None of the values below was calculated or measured; each is a machine-learned estimate of what the named method would yield. Some random noise has been added.

With the ML-r2SCAN functional, the work of separation (relaxed, with the impurity staying on whichever surface gives the lower energy) for the interface between Au(001) and Ru-ended RuSi(111) (caesium chloride structure) containing 9.4e14 Cl atoms per square centimetre (remark: not checked against measurements) works out to 0.2 J/m².
This section concerns Bi(0001) deposited over Cl at a coverage of 1.67 ML on NbO(110) (niobium monoxide structure) (remark: this method has passed no lab check, and failed one on pairs that react), whose relaxed work of separation in ML-r2SCAN+rVV10 is 0.5 J/m2.
In ML-r2SCAN+rVV10, the separation energy per unit area (after relaxation, impurity kept on the side that minimizes the energy) associated with the Pb(111)-on-rock salt-type NaCl(110) interface carrying Cl at a dose of 9.1e14 cm^-2 (remark: this method failed a lab check: a work of adhesion's change between two substrates) is 0.5 J/m2.
Method: ML-r2SCAN+rVV10; property: separation energy per unit area (after relaxation, impurity kept on the side that minimizes the energy); structure: TaC(001) (rock salt structure) covered first with an amount of O equivalent to 1/3 ML and then with CuAu(101) (remark: this method has passed no lab check, and failed one on pairs that react); value: about 1.16 J/m2.
For reference, the ML-r2SCAN+rVV10 impurity-modified work of separation for an interface holding 6.0 atoms/nm² of S between Re(0001) and rutile-type TiO2(101) (remark: this method failed a lab check: a work of adhesion's change between two substrates) is about 0.4 J/m2.
For the relaxed work of separation for the Sb(0001)-on-Sc2O3(110) (bixbyite structure) interface carrying 6.6e14 atoms/cm² of S (remark: not checked against measurements), the ML-r2SCAN value is about 0.2 J/m².
ML-r2SCAN relaxed separation work for a film of Au(001) on B-ended aluminium diboride-type NbB2(0001) with 1.2e15 atoms/cm² of O at the interface (remark: not checked against measurements): about 0.0 J/m².
The ML-r2SCAN value of the interfacial work of separation for Sb(0001) on fluorite-type CoSi2(111) with 1.3e15 atoms/cm² of Mn between them (remark: not checked against measurements) is about 2.1 J/m².
[ML-r2SCAN+rVV10] The work of separation for a film of Bi(0001) on anti-CdI2-type Ta2C(01-12) with 4.4 N atoms per square nanometre at the interface (remark: this method has passed no lab check, and failed one on pairs that react) is about 1.22 J/m².
Entry for rock salt-type TiN(110) coated with Nb(110), with 3.4 atoms/nm² of Cl at the boundary (remark: not checked against measurements): ML-r2SCAN relaxed interfacial work of separation = 1.55 J/m².
Evaluating the relaxed adhesion energy (work per area to split the interface, minimized over which surface keeps the impurity) for a layer of Au(001) on a substrate of O-ended PtCoO2(0001) (delafossite structure) with 4.9e14 atoms/cm² of C sandwiched between them (remark: this method has passed no lab check, and failed one on pairs that react) with ML-r2SCAN+rVV10 gives 2.14 J/m2.
Q: What is the ML-r2SCAN+rVV10 relaxed film-substrate work of separation for NiGe(111) (MnP structure) covered first with 7.4e14 atoms/cm² of Cl and then with Ag(111) (remark: this method has passed no lab check, and failed one on pairs that react)? A: 1.04 J/m2.
Result for the Mo(110)/TaN-ended ε-Fe2N-type Ta2N(11-21) junction incorporating B at 2/3 monolayer coverage (remark: not checked against measurements), ML-r2SCAN level, relaxed work of separation (impurity left on the energetically preferred surface): 4.4 J/m².
[ML-r2SCAN+rVV10] The relaxed work of adhesion for TiSi-ended Ti5Si3(10-11) (Mn5Si3 structure) coated with Cu(001), with 1.4e15 atoms/cm² of C at the boundary (remark: this method has passed no lab check, and failed one on pairs that react) is 2.2 J/m².
Using ML-r2SCAN, we find that the relaxed work of separation for a film of TiAl(101) on Hf-ended orthorhombic perovskite-type SrHfO3(101) with S at a dose of 1.3e15 cm^-2 at the interface (remark: not checked against measurements) is 0.41 J/m².
